Crystal & Space group & System & Functional & Remark & Result \\
\hline
YAg(110) (Pm-3m) on Lu2Si2O7(110) (C2/m) & - & - & ML-r²SCAN+rVV10 with HSE06 band edges & this method failed a lab check & electron barrier 1.37 eV \\
amorphous As oxynitride with 37% N & - & - & ML-DFT (r2SCAN) & a learned potential made the glass & formation energy -1.17 eV/atom \\
WIn2O6 & P2/c & (100) face & ML-DFT (r2SCAN) & - & surface energy 1.10 J/m2 \\
Ga6Mg2BP & P-1 & - & ML-DFT (r2SCAN) & - & plasma frequency 4.31 eV \\
GdC6N9 & Cmcm & (021) surface, from the bulk band edges & ML-hybrid DFT (HSE06) & - & ionization energy 8.03 eV \\
CsSr2GdSn12O16 & P1 & - & ML-DFT (r2SCAN) & - & energy of formation -1.77 eV/atom \\
VSi2 contact on InAlAs2(001) & - & - & ML-DFT (r2SCAN) & - & interface energy 1.68 J/m² \\
Ti2HfS6O18 & P-1 & (1-10) face & ML-DFT (r2SCAN) & - & surface energy 0.39 J/m2 \\